Estimates, from a fitted model

ZnB2Pt3 possesses an ML-estimated Poisson coefficient of 0.33.